Learned estimates of DFT results for materials that may not exist (not calculations)

With ML-r²SCAN+rVV10, we obtain for HfTaMnNiSi2 (P31m, trigonal) a volume magnetization μ0M of 0.004 T.

With ML-DFT (r2SCAN), we obtain for ScRh6Al5 (Immm, orthorhombic) an ε2 at 1.5 eV excluding the intraband (Drude) term of 19.7.

Calculations on Y2Er2Tl6Zn3In (Fmmm, orthorhombic) with ML-DFT (r2SCAN) yield a DOS at the Fermi level of 0.377 per eV per atom.

Calculations on Sr(NO2)2 (I41/amd) with ML-r²SCAN shifted to the HSE06 gap yield an estimated onset–gap separation (E_onset − E_gap) of 0.144 eV.

With ML-DFT (r2SCAN), we obtain for Zr3Ti2Zn3 (P-62m, hexagonal) an ωp,max of 2.93 eV.

Calculations on rhombohedral La2Co7 with ML-DFT (r2SCAN) yield an ε2 at 1.25 eV excluding the intraband (Drude) term of 38.0.

With ML-DFT (r2SCAN), we obtain for Be2NiPtBi (P4/mmm, tetragonal) a DOS at the Fermi level of 0.354 per eV per atom.

Calculations on La2CoIr (R3m, rhombohedral) with ML-r²SCAN+rVV10 yield a slope of ln(magnetic moment) vs. ln(volume) of 0.61.